Values estimated by a neural network for materials that may not exist.

Crystal, Symmetry, Method, Bulk modulus [GPa]
Au3Ru5Cu2Zr10, "P-3, No. 147", ML-r²SCAN, 158
Sc3SiO2, Immm, ML-r2SCAN+rVV10, 137
In3PbS6, "P6_3/mcm, No. 193", ML-r2SCAN+rVV10, 43.7
ordered Sc0.25In0.75N, "P6_3mc, No. 186", ML-r²SCAN, 143
GaNd2C2, "I4/mmm, No. 139", ML-r²SCAN, 98
SrRh5S, "P4/mmm, No. 123", ML-r²SCAN, 156
Ni7Co20V3Ta8B12, "P6_3/mmc, No. 194", ML-r²SCAN, 272
TiAlCa2O5, "Ima2, No. 46", ML-r²SCAN, 144
Y2Sc3Sb3, "Imm2, No. 44", ML-r2SCAN+rVV10, 74
KP3O8, "P2_1/m, No. 11", ML-r2SCAN+rVV10, 30.8
Ni5Co8U3, "P4/mmm, No. 123", ML-r²SCAN, 174
GaCa3P3, "I-42m, No. 121", ML-r²SCAN, 55
Fe2In2As2Se3O20, "P-1, No. 2", ML-r2SCAN+U, 58
Ca6YAl15Ag4Pt9, P-4m2, ML-PBEsol, 102
CrMg3N4, "Pmc2_1, No. 26", ML-r2SCAN+rVV10, 134
Zr2Ge2Au2O, "I4/mmm, No. 139", ML-r²SCAN, 137